Estimated by a model fitted to DFT

estimated HSE06 hybrid DFT run on baddeleyite-type HfO2, vacancy-indium pair (V(Hf)–In(Hf)) finished: association energy (In(Hf)^- + V(Hf)^4- ⇌ (In(Hf)–V(Hf))^5-, positive = bound) = -0.66 eV
surrogate HSE06 hybrid DFT run on ZnGaInO4 [P2/m], tin-iron pair (Sn(In)–Fe(In)), ordered alloy structure finished: association energy (Fe(In)^- + Sn(In)^+ ⇌ (Fe(In)–Sn(In))^0, positive = bound) = 0.35 eV
ML-estimated HSE06 hybrid DFT run on 4H-SiC [P63mc], chlorine-vacancy pair (Cl(i)–V(Si)) (remark: shallow levels aren't counted) finished: (2−/3−) triple acceptor level below the conduction band = 0.22 eV
ML-estimated HSE06 hybrid DFT run on α-Al2O3 [R-3c], interstitial Na next to interstitial O finished: association energy (neutral defects, positive = bound) = 4.33 eV
surrogate HSE06 hybrid DFT run on alpha-quartz SiO2, zirconium-potassium pair (Zr(Si)–K(Si)) finished: association energy (n-type limit, E_F = E_c, positive = bound) = -0.08 eV